These calculated values have been blurred a little, so none is exact.

With exchange and correlation described by approximate DFT (r2SCAN), the upper bound for the barrier height of long-range 3-D migration for B hopping between interstitial positions in polar orthorhombic hafnia (1- charge state) is about 1.69 eV.
In the case of diffusion of Zr-site Nb via Zr vacancies in monoclinic zirconium dioxide (3- charge state), the upper limit on E_mig for (1 0 0) in-plane diffusion from approximate DFT (r2SCAN) is 3.21 eV.
The entry for diffusion of O-site N via O vacancies in rutile tin dioxide (1+ charge state) records the approximate DFT (r2SCAN) upper bound for the barrier height of long-range 3-D migration as about 2.38 eV.
Result for N hopping between interstitial positions in hcp ruthenium, approximate DFT (r2SCAN) level, upper bound for the barrier height of long-range 3-D migration: 1.20 eV.
Applied to Ga hopping between interstitial positions in bulk 2H-tungsten diselenide (1+ charge state) (remark: r2SCAN's barrier changed by -0.13 eV from the smaller supercell to the larger, so it may not be converged in the cell's size), approximate DFT (r2SCAN) gives the upper bound for the barrier height of long-range 3-D migration as about 4.37 eV.
